Output of a DFT surrogate.

With ML-HSE06, we obtain for amorphous Al61Si33La6 oxide (remark: a learned potential made the glass) a predicted electronic band gap taking tail states into account of 5.5 eV. Calculations on amorphous Si86Hf14 oxynitride with 24% N with ML-r²SCAN (remark: a learned potential made the glass) yield a zero-frequency dielectric constant of 6.2. Calculations on rhombohedral BaSrPtAl (space group #160) with ML-r²SCAN (remark: without LO-TO splitting) yield a highest Γ-point phonon frequency of 297 cm^-1. Calculations on the (001) surface of monoclinic LuSe$_3$ (space group #11) with ML-r2SCAN+rVV10 yield a specific surface energy of 0.2 J/m². With ML-r2SCAN+rVV10, we obtain for a-Mg$_{0.73}$Al$_{0.27}$O$_{0.32}$N$_{0.54}$ (remark: a learned potential made the glass) a ρ of 2.8 g/cm3. With ML-r²SCAN, we obtain for the (110) surface of MgPdAgAl (space group F-43m) a work function Φ of 4.3 eV. With ML-r2SCAN+rVV10, we obtain for monoclinic Cs$_3$Na$_5$CdAg$_2$P$_4$ (space group #6) a G-modulus of 14 GPa. With ML-r²SCAN, we obtain for the ScMg–Al$_2$O$_3$ interface (remark: a learned potential made the glass; this method failed a lab check) an effective work function of 3.4 eV.